ML-r2SCAN+rVV10 with HSE06 band edges predicts that the Ag vacancy (V_Ag) in Sn₂Ag₁₃Sb₃Te₁₂S₆ [#5] (remark: further charges may be stable) has an acceptor ionization energy (0/-) of 0.05 eV.

ML-DFT-r2SCAN predicts that LiLu(CN2)2 [Pbcn] has an E_f of -0.86 eV per atom.

ML-HSE06+SOC gives GaAs0.375P0.625/Hg0.1875Mg0.8125S0.75Te0.25 on InP(001) (remark: this method failed a lab check) a conduction band offset E_c(Hg₀.₁₈₇₅Mg₀.₈₁₂₅S₀.₇₅Te₀.₂₅) − E_c(GaAs₀.₃₇₅P₀.₆₂₅) of 0.05 eV.

ML-r2SCAN+U gives V2(SO4)3 [P21/c] an E_f of -1.89 eV per atom.

ML-DFT-r2SCAN gives BiScSr₂O₆ [#14] a static relative permittivity of 20.3.

ML-DFT-r2SCAN predicts that the (201̄) surface plane of CdK₂O₂ [#15] (from the bulk band edges) has an ionization potential (IP) of 3.21 eV.

ML-r2SCAN+rVV10 gives non-crystalline Al₀.₃₉W₀.₂₁Ti₀.₂₁Si₀.₁₉O₂.₀₂ (remark: a learned potential made the glass) a formation energy E_f of -2.88 eV per atom.

ML-DFT-r2SCAN gives amorphous Ge35Zn9Se41Ga15 (remark: a learned potential made the glass) an ε(0) of 18.6.

ML-r2SCAN+rVV10 gives non-crystalline Hf₀.₅₁Zr₀.₂₈Y₀.₁₂Ti₀.₀₉O₁.₉₄ (remark: a learned potential made the glass) a Young's modulus E of 140 GPa.

an ML model of an optimally tuned hybrid with spin-orbit coupling predicts that C14H10N2Se [P-1] has a predicted electronic band gap of 3.86 eV.

ML-r2SCAN with HSE06 band edges gives an O interstitial (Oᵢ) in Mo₅Y₃₆TeO₇₂ [#2] (remark: further charges may be stable) a donor level (+/0) above E_v of 0.96 eV.

an ML model of the study of a defect (r2SCAN, against HSE06's band edges) predicts that a Ba-on-Sc substitution (Ba_Sc) in scandium niobate (ScNbO₄) [#13] (remark: further charges may be stable) has a defect formation energy for a midgap Fermi level, minimized over the allowed atomic chemical potentials of 3.15 eV.

ML-r2SCAN+U+rVV10 predicts that Sb₃WO₂₀Bi₄ [#3] has a predicted electronic band gap of 0.00 eV.

ML-DFT-r2SCAN predicts that a neutral N vacancy in V3AlN [Cmcm] (N-rich) has a defect formation energy of 3.56 eV.

ML-r2SCAN+rVV10 predicts that TaURb₃S₈ [#123] has an effective mass of electrons of 6.1 m_e.

ML-DFT-HSE06 gives Sr3PaO6 [R-3] a predicted electronic band gap of 0.00 eV.

an ML model of the study of adsorption in HSE06 (starting from r2SCAN's structures) predicts that the (001) surface plane of AlTiIr₂ [#59] has an OH adsorption energy (HSE06) of -0.53 eV.

ML-r2SCAN+rVV10 gives the (010) surface plane of MoTiO₄F₂ [#7] an E_surf of 0.53 J m⁻².

ML-DFT-r2SCAN predicts that non-crystalline Sb-W (30 at.% W, balance Sb) (remark: a learned potential made the glass) has an ε(0) of 23.4.

ML-r2SCAN+rVV10 gives non-crystalline Ge₀.₆Ti₀.₁₉Hf₀.₁₃Te₀.₀₈O₂ (remark: a learned potential made the glass) a density ρ of 4.63 g/cm3.

ML-DFT-r2SCAN gives ordered Sr₂Hf₀.₇₅Ti₀.₂₅MnO₆ [#166] a static relative permittivity of 39.7.

ML-DFT-r2SCAN predicts that the (011̄2) surface plane of RuGaO₃ [#155] has an ionization potential (IP) of 4.85 eV.

ML-r2SCAN+rVV10 with HSE06 band edges gives a film of osmium(101̄0) (P6₃/mmc) on Rb₂P₃(111) (Fmmm) (remark: this method failed a lab check) a Φ_Bn of 0.60 eV.

ML-DFT-r2SCAN gives an isolated Fe solute atom in aluminum (Al) [#194] a heat of solution ΔH_sol from the pure element of -0.31 eV.

ML-r2SCAN and r2SCAN+rVV10 gives mercury selenide (HgSe) [#154] a static relative permittivity of 23.4.

ML-DFT-r2SCAN gives the (11̄1) surface plane of ordered Ba₀.₅Sr₀.₅MgC₂O₆ [#2] an E_surf of 0.53 J m⁻².

ML-r2SCAN+rVV10 predicts that the lead(100)/1L antimony telluride contact has an unrelaxed work of adhesion of 0.40 J m⁻².

ML-DFT-r2SCAN gives Ga₅Be₆Fe [#65] an E_f of 0.08 eV per atom.

ML-DFT-r2SCAN predicts that the (103) surface plane of TlKSe₂ [#122] has an E_surf of 0.26 J m⁻².

ML-DFT-r2SCAN gives nickel monoaluminide on Cd₂SeTe(001) an interface energy of 1.25 J m⁻².

ML-DFT-r2SCAN gives the neutral H vacancy (V_H) in CuNiLi₂H₆ [#225] (H-rich) a defect formation energy of 0.37 eV.

ML-DFT-HSE06 predicts that a Sc-on-Y substitution (Sc_Y) in yttria (Y₂O₃) [#60] (remark: further charges may be stable) has an acceptor ionization energy (0/-) of 5.64 eV.